All results below come from a machine-learned surrogate that estimates what the named method would give; none is a calculation or measurement. Some random noise has been added.

The ML-estimated HSE06 prediction for the neutral binding energy (referenced to the two isolated neutral defects, positive if pairing is favoured) of a single Cr atom replacing Si with W at an interstitial site as its nearest neighbour in SiGe, ordered as zinc blende (the real alloy is random) is 2.37 eV.
The predicted defect-defect binding energy for Co substituting for Si next to vanadium on the Si sublattice in SiGe, ordered as zinc blende (the real alloy is random) (remark: all defects neutral), using ML-estimated HSE06, is 1.3 eV.
For Si (Fd-3m) containing interstitial Mn attached to the vacancy-dopant cluster Zn4V, the capture energy (drop in energy on adding one neutral interstitial to the neutral cluster) expected from ML-estimated HSE06 is 1.7 eV.
With exchange and correlation described by ML-estimated HSE06, the total complex binding energy (summed formation energies of the neutral constituents minus that of the neutral cluster) for the GeC2V cluster in Si is 1.5 eV.
When SiGe with the O_i defect sitting right next to a single Ga atom replacing Ge is treated with ML-estimated HSE06, the pair binding strength (energy by which the neutral pair lies below its separate neutral constituents) is 0.7 eV.
Note that the ML-estimated HSE06 neutral-pair binding energy (positive when the pair is more stable than its separate neutral parts) for a pair of adjacent defects in SiGe (F-43m) comprising the Au_Ge substitutional defect and the Cd-on-Si substitution is about 1.2 eV.
Within ML-estimated HSE06, the neutral complex binding energy for SiGe, ordered as zinc blende (the real alloy is random) containing substitutional Ru on the Si site and Ga occupying one Ge site as nearest neighbours comes to 0.1 eV.
Within ML-estimated HSE06, the pairing energy (isolated neutral defects minus neutral pair, positive if bound) for As at a site normally held by Ge and one As atom in place of a host Ge atom in adjacent positions in the Ge (Fd-3m) lattice comes to about -0.1 eV.
In ML-estimated HSE06, the association energy (energy released on pairing, with all species neutral) associated with Br on a host lattice site directly beside a single Ga atom replacing Si in Si (Fd-3m) is about 2.36 eV.
Q: What is the ML-estimated HSE06 binding energy (energy released when two neutral defects form a neutral pair) for a single Ru interstitial in the first coordination shell of one H atom in place of a host Si atom in SiGe, ordered as zinc blende (the real alloy is random)? A: 2.88 eV.
Note that the ML-estimated HSE06 binding energy (drop in energy from two distant neutral defects to one neutral pair) for a pair of adjacent defects in SiGe, ordered as zinc blende (the real alloy is random) comprising the B_Ge substitutional defect and Sn at a site normally held by Ge is about 0.81 eV.
For the overall cluster binding energy (all species neutral, positive when more stable than the fully separated parts) for a monovacancy with one As and one In substituted in its first shell in Ge, the ML-estimated HSE06 value is 2.5 eV.
